Rough figures, taken from calculations and perturbed at random

The As$_{\mathrm{Ga}}$-As$_{\mathrm{Ga}}$ associate in GaAs was studied in approximate HSE06, where its binding energy of the complex (energy cost of separating the pair) for As$_{\mathrm{Ga}}$[+] + As$_{\mathrm{Ga}}$[2+] → (As$_{\mathrm{Ga}}$-As$_{\mathrm{Ga}}$)[3+] equals -0.57 eV.

Within approximate HSE06, the Ta$_{\mathrm{Hf}}$-C$_{\mathrm{O}}$ associate in monoclinic HfO$_{2}$ (remark: C_O–Ta_Hf(+7) may not be converged; the host may rearrange around C_O(+6); C_O(+6) may not be converged) is found to have a binding energy of the complex (energy cost of separating the pair) for C$_{\mathrm{O}}$[6+] + Ta$_{\mathrm{Hf}}$[+] → (C$_{\mathrm{O}}$-Ta$_{\mathrm{Hf}}$)[7+] of -2.15 eV.

Within approximate HSE06, Au on Si's site next to interstitial Cr in diamond cubic Si (space group Fd-3m) is found to have a binding energy of the complex (energy cost of separating the pair) for Au$_{\mathrm{Si}}$[−] + Cr$_{\mathrm{i}}$[+] → (Au$_{\mathrm{Si}}$-Cr$_{\mathrm{i}}$)[0] of 1.4 eV.

Ta on Hf's site next to interstitial O in HfZrO4 (space group Pc) (an ordered alloy) was studied in approximate HSE06 (remark: the host may rearrange around Ta_Hf–O_i(-7); Ta_Hf–O_i(-7) may not be converged; some electrons of Ta_Hf–O_i(-7) may be the host's own; Ta_Hf(-5) may not be converged), where its binding energy of the complex (energy cost of separating the pair) for Ta$_{\mathrm{Hf}}$[5−] + O$_{\mathrm{i}}$[2−] → (Ta$_{\mathrm{Hf}}$-O$_{\mathrm{i}}$)[7−] equals -0.2 eV.

The Si$_{\mathrm{Al}}$-C$_{\mathrm{N}}$ associate in AlN was studied in approximate HSE06, where its binding energy of the complex (energy cost of separating the pair) for C$_{\mathrm{N}}$[−] + Si$_{\mathrm{Al}}$[+] → (C$_{\mathrm{N}}$-Si$_{\mathrm{Al}}$)[0] equals 0.97 eV.

Within approximate HSE06, a vacancy of O next to a vacancy of Si in Si2N2O (space group Cmc21) (remark: v_Si can rearrange into a lower defect) is found to have a binding energy of the complex (energy cost of separating the pair) for neutral defects of 3.04 eV.

The Si$_{\mathrm{In}}$-Mg$_{\mathrm{In}}$ associate in InP was studied in approximate HSE06, where its binding energy of the complex (energy cost of separating the pair) for Mg$_{\mathrm{In}}$[−] + Si$_{\mathrm{In}}$[+] → (Mg$_{\mathrm{In}}$-Si$_{\mathrm{In}}$)[0] equals 0.21 eV.

F on O's site next to a vacancy of O in HfSiO4 (space group I41/amd) was studied in approximate HSE06, where its binding energy of the complex (energy cost of separating the pair) for F$_{\mathrm{O}}$[+] + V$_{\mathrm{O}}$[0] → (F$_{\mathrm{O}}$-V$_{\mathrm{O}}$)[+] equals 0.47 eV.